These calculated values have been blurred a little, so none is exact

monoclinic HfO2 (P21/c), Sn-on-Hf substitution immediately neighbouring Nb substituting for Hf; approximate HSE06; binding energy (positive if they attract) (between neutral defects) 0.1 eV
α-quartz SiO2, interstitial O as a nearest neighbour of substitutional P on the Si site; approximate HSE06; energy gain upon P_Si(+1) + O_i(-2) → P_Si–O_i(-1) 2.77 eV